Formula	Symmetry	System	Theory	Lattice thermal conductivity without isotope scattering [W/(m·K)]
MgCd2Cu6Ge3Te3Se9	P-1	at 300 K	ML-r²SCAN+rVV10	1.96